* Ba2TaF9 [P-62m]: ML-PBE0 (remark: without LO-TO splitting) highest zone-center phonon frequency 630 cm-1